Estimates from a network trained on simulations (not calculations)

Within ML-r2SCAN meta-GGA, Sn4Ag2CuAlLa4 (space group P3m1) is found to have a negative of the ratio of the real to the imaginary part of the permittivity at 633 nm of 0.00.

Mg3Be2Si5Ag10S20 (space group Pmn21) was studied in ML-HSE06 hybrid DFT, where its index of refraction (n) equals 2.27.

Within ML-r2SCAN+rVV10, TlBiSeS (space group R3m) is found to have a phonon contribution to the Helmholtz free energy (T = 100 K) of 7.0 meV/atom.

Within ML-r2SCAN+U, U4RbCs3O12 (space group P-1) is found to have a predicted band gap in the presence of spin-orbit coupling of 1.52 eV.